Neural-network predictions:

ML-r²SCAN shifted to the HSE06 gap run on Ce2(CN2)3 (C2/m) finished: direct-transition absorption onset at α = 10 × 10⁴ cm⁻¹ = 3.89 eV